These calculated values have been blurred a little, so none is exact

At the approximate HSE06 level, a vacant O site in the first coordination shell of one N atom in place of a host O atom in baddeleyite-type HfO2 (remark: N_O–v_O(+6) may not be converged) shows a binding energy (positive if they attract) (N_O(+4) + v_O(+2) → N_O–v_O(+6)) of -0.8 eV.